Surrogate-model predictions for materials that may not exist (not calculations)

Ca₂ZnS₃ (space group Cc, no. 9) | ML-DFT-r2SCAN | C44 15.5 GPa
Sc2Si7Pt4W (space group Pmmn) | ML-DFT-r2SCAN | C44 78.5 GPa
RaLa5N6 (space group C2/m) | ML-DFT-r2SCAN | C44 48.2 GPa
DyCuZn₂ (space group Cmcm, no. 63) | ML-DFT-r2SCAN | C44 44.4 GPa
U14Ti8Ag7Au10N13 (space group P21/m) | ML-DFT-r2SCAN | C44 55.7 GPa
SrCa₅O₆ (space group C2/m, no. 12) | ML-DFT-r2SCAN | C44 80.7 GPa
Ba3Zn4Si2 (space group C2/m) | ML-DFT-r2SCAN | C44 26.0 GPa
Mn₂Si₁₂Te₅Se₂₀ (space group Pmmm, no. 47) | ML-r²SCAN+rVV10 | C44 8.2 GPa